ML estimates for materials that may not exist

Task: estimate the ML-HSE06 result for monoclinic CuCaAsTe3 in P21/m.
Answer: predicted band gap 0.8 eV

Q: What does ML-HSE06 give for Rb2LaNpSe4 in P2/m?
A: The predicted band gap is 1.7 eV.

Q: What does ML-HSE06 give for monoclinic YCa2Ge3O7 in P2/m?
A: The predicted band gap is 0.5 eV.

Q: What does ML-HSE06 give for monoclinic RuK2Rb2O4 in C2/m?
A: The predicted band gap is 2.2 eV.